Machine-learning estimates, not calculations

ML-estimated r2SCAN+rVV10 run on tetragonal Zr5Te4(110) on a cubic lead titanate (100) substrate (remark: this method failed a lab check: work of separation) finished: work of separation per unit area = 1.45 J m-2
ML-estimated r2SCAN+rVV10 run on R-3 ZnSnF6(01-12) on P2/c YTaO4(001) finished: work of separation per unit area = 1.18 J m-2
ML-estimated r2SCAN+rVV10 run on orthorhombic nickel germanide (001) on a tetragonal barium ditelluride (112) substrate (remark: this method failed a lab check: work of separation) finished: work of separation per unit area = 1.04 J m-2
ML-estimated r2SCAN+rVV10 run on orthorhombic Ag2BaSnSe4(001) on a tetragonal CaZnF4(001) substrate finished: work of separation per unit area = 0.48 J m-2